Formula  Theory  Unrelaxed W<sub>sep</sub> [J/m2]
Re (0001)/single-layer PtSe<sub>2</sub>  ML-r2SCAN+rVV10  1.74
PtTe/single-layer MoSSe (S side down)  ML-r2SCAN+rVV10  0.34
TiSe<sub>2</sub>/single-layer GaS  ML-r2SCAN+rVV10  0.25
TiN (110)/single-layer WS<sub>2</sub>  ML-r2SCAN+rVV10  1.10
Bi (01-12)/single-layer WS<sub>2</sub>  ML-r2SCAN+rVV10  0.34
graphite/single-layer α-In<sub>2</sub>Se<sub>3</sub> (tetrahedral In down)  ML-r2SCAN+rVV10  0.27
monolayer ZrSe2 on VSe2  ML-r2SCAN+rVV10  0.27
Td-WTe<sub>2</sub>/single-layer SnSe<sub>2</sub>  ML-r2SCAN+rVV10  0.25
monolayer WSi2N4 on RuO2(110)  ML-r2SCAN+rVV10  0.41
Re (10-10)/single-layer α-In<sub>2</sub>Se<sub>3</sub> (octahedral In down)  ML-r2SCAN+rVV10  4.57
AuAl<sub>2</sub> (111)/single-layer α-In<sub>2</sub>Se<sub>3</sub> (tetrahedral In down)  ML-r2SCAN+rVV10  0.49
Ag (111)/single-layer BiOI  ML-r2SCAN+rVV10  0.47
Rh (110)/single-layer PtSe<sub>2</sub>  ML-r2SCAN+rVV10  1.98
monolayer ZrNCl on Ga(010)  ML-r2SCAN+rVV10  0.19
Cd (0001)/single-layer MoSSe (Se side down)  ML-r2SCAN+rVV10  0.46
monolayer Bi2Se3 on PdTe2  ML-r2SCAN+rVV10  0.30
monolayer SnO on Re(0001)  ML-r2SCAN+rVV10  1.65
TiS<sub>2</sub>/single-layer BiOCl  ML-r2SCAN+rVV10  0.22
IrTe<sub>2</sub>/single-layer BiOBr  ML-r2SCAN+rVV10  0.23
Cr (110)/single-layer PdSe<sub>2</sub>  ML-r2SCAN+rVV10  4.90
Zn (10-10)/single-layer SnO  ML-r2SCAN+rVV10  0.36
Ti<sub>3</sub>C<sub>2</sub>Cl<sub>2</sub>/single-layer MoS<sub>2</sub>  ML-r2SCAN+rVV10  0.29
monolayer BiOBr on AuIn2(111)  ML-r2SCAN+rVV10  0.28
monolayer BiOCl on Re(0001)  ML-r2SCAN+rVV10  0.53
RuAl (110)/single-layer BiOCl  ML-r2SCAN+rVV10  0.52
WSi<sub>2</sub> (110)/single-layer ZrS<sub>2</sub>  ML-r2SCAN+rVV10  1.03
Bi (0001)/single-layer TiS<sub>3</sub>  ML-r2SCAN+rVV10  0.35
TiC (100)/single-layer WSi<sub>2</sub>N<sub>4</sub>  ML-r2SCAN+rVV10  0.40
ZrC (100)/single-layer ZrNCl  ML-r2SCAN+rVV10  0.52
Mg (0001)/single-layer arsenene  ML-r2SCAN+rVV10  0.47
monolayer SnO on Sb(01-12)  ML-r2SCAN+rVV10  0.30
Mo (110)/single-layer GeS  ML-r2SCAN+rVV10  4.21